formula	space group	case	functional	remark	result
cubic K2O (110)/cubic SrTiO3 (110) heterojunction	-	-	ML-r2SCAN+rVV10 with HSE06 band edges	-	valence band offset (K2O relative to SrTiO3) 1.72 eV
amorphous Hf–Ti–Nb–O (23.7 at.% Hf, 6.6 at.% Ti, 2.6 at.% Nb and 67.1 at.% O)	-	-	ML-r2SCAN+rVV10	a learned potential made the glass	E-modulus 141 GPa
cubic PrN (100) on top of orthorhombic SiS2 (100)	-	-	ML-r2SCAN+rVV10	this method failed a lab check	interfacial work of separation 0.33 J/m²
Au5ZnSb	P4/mmm	-	ML-DFT (r2SCAN)	-	estimated energy band gap 0.00 eV
α-SrGe(PO4)2	-	-	ML-DFT (r2SCAN)	-	average linear thermal expansion coefficient at 300 K 9.5 10⁻⁶/K
RaCaO2	Pnma, no. 62	oxygen vacancy migration, ion charge: -2, path: the easiest	ML-r2SCAN on a learned potential's paths	-	activation barrier for hopping 0.65 eV
Cs2CaSiTe4	P21/c, no. 14	-	ML-r2SCAN+rVV10	-	incompressibility 16.6 GPa
cubic LiZn (110) on top of matlockite-type BaHBr (001)	-	-	ML-r2SCAN+rVV10	this method failed a lab check	interfacial work of separation 0.36 J/m²
Ni6Zn5Sb2	R-3m, no. 166	-	ML-DFT (r2SCAN)	-	incompressibility 113 GPa
Ca4Sn3SiN8	R-3m, no. 166	-	ML-DFT (r2SCAN)	without LO-TO splitting	highest phonon wavenumber at q = 0 (without LO–TO splitting) 638 cm^-1
Cd(0001) on ZrO2(001) (baddeleyite structure)	-	-	ML-r2SCAN+rVV10	this method failed a lab check	interfacial work of separation 0.56 J/m²
Al(SeO3)(OLi)	P-1, no. 2	(011) surface plane	ML-DFT (r2SCAN)	-	γ_surf 0.54 J/m²